Task: estimate the ML-r2SCAN with HSE06's shift result for amorphous Si48Ti29P23 oxide (remark: a learned potential made the glass; this method failed a lab check).
Answer: predicted Tauc gap energy E$_T$ 4.5 eV

Q: What does ML-r2SCAN with HSE06's shift give for amorphous Si78Sr14Y8 oxide (remark: a learned potential made the glass; this method failed a lab check)?
A: The predicted Tauc gap energy E$_T$ is 6.7 eV.

Task: estimate the ML-r2SCAN with HSE06's shift result for a-(Nb$_2$O$_5$)$_{0.17}$(ZrO$_2$)$_{0.327}$(TiO$_2$)$_{0.304}$(SiO$_2$)$_{0.199}$ (remark: a learned potential made the glass; this method failed a lab check).
Answer: predicted Tauc gap energy E$_T$ 4.3 eV

Task: estimate the ML-r2SCAN with HSE06's shift result for amorphous Ge12S7Te49Se32 (remark: a learned potential made the glass; this method failed a lab check).
Answer: predicted Tauc gap energy E$_T$ 0.8 eV

Task: estimate the ML-r2SCAN with HSE06's shift result for amorphous Ge21Se67Te12 (remark: a learned potential made the glass; this method failed a lab check).
Answer: predicted Tauc gap energy E$_T$ 1.5 eV

Task: estimate the ML-r2SCAN with HSE06's shift result for a-Ge$_{10}$As$_{32}$Se$_{58}$ (at.%) (remark: a learned potential made the glass; this method failed a lab check).
Answer: predicted Tauc gap energy E$_T$ 1.6 eV

Q: What does ML-r2SCAN with HSE06's shift give for a-Si$_{0.94}$Y$_{0.06}$O$_{0.207}$N$_{1.175}$ (remark: a learned potential made the glass; this method failed a lab check)?
A: The predicted Tauc gap energy E$_T$ is 4.5 eV.

Task: estimate the ML-r2SCAN with HSE06's shift result for a-Ge$_{18}$Te$_{28}$Se$_{54}$ (at.%) (remark: a learned potential made the glass; this method failed a lab check).
Answer: predicted Tauc gap energy E$_T$ 1.2 eV

Q: What does ML-r2SCAN with HSE06's shift give for amorphous Al74Sn26 oxide (remark: a learned potential made the glass; this method failed a lab check)?
A: The predicted Tauc gap energy E$_T$ is 3.8 eV.

Q: What does ML-r2SCAN with HSE06's shift give for amorphous Cr28Si37Te35 (remark: a learned potential made the glass; this method failed a lab check)?
A: The predicted Tauc gap energy E$_T$ is 1.3 eV.

Task: estimate the ML-r2SCAN with HSE06's shift result for a-As$_7$Sb$_{36}$Se$_{57}$ (at.%) (remark: a learned potential made the glass; this method failed a lab check).
Answer: predicted Tauc gap energy E$_T$ 1.3 eV

Task: estimate the ML-r2SCAN with HSE06's shift result for a-(HfO$_2$)$_{0.773}$(Al$_2$O$_3$)$_{0.141}$(Sc$_2$O$_3$)$_{0.086}$ (remark: a learned potential made the glass; this method failed a lab check).
Answer: predicted Tauc gap energy E$_T$ 5.6 eV

Task: estimate the ML-r2SCAN with HSE06's shift result for a-(TiO$_2$)$_{0.413}$(CaO)$_{0.257}$(B$_2$O$_3$)$_{0.117}$(GeO$_2$)$_{0.212}$ (remark: a learned potential made the glass; this method failed a lab check).
Answer: predicted Tauc gap energy E$_T$ 4.5 eV

Q: What does ML-r2SCAN with HSE06's shift give for amorphous Si79La21 oxynitride with 76% N (remark: a learned potential made the glass; this method failed a lab check)?
A: The predicted Tauc gap energy E$_T$ is 4.3 eV.

Task: estimate the ML-r2SCAN with HSE06's shift result for a-Si$_{0.76}$Ba$_{0.15}$Sn$_{0.09}$O$_{0.67}$N$_{0.787}$ (remark: a learned potential made the glass; this method failed a lab check).
Answer: predicted Tauc gap energy E$_T$ 4.0 eV

Task: estimate the ML-r2SCAN with HSE06's shift result for a-Si$_{0.74}$Te$_{0.26}$O$_{0.8}$N$_{0.8}$ (remark: a learned potential made the glass; this method failed a lab check).
Answer: predicted Tauc gap energy E$_T$ 3.3 eV